magnesium antimonate [P$\bar{1}$, triclinic]; ML-DFT-r2SCAN; ε$_{elec}$ from r2SCAN 3.7
RbMnAs [P4/nmm]; ML-r²SCAN+rVV10 and HSE06; high-frequency dielectric constant 6.7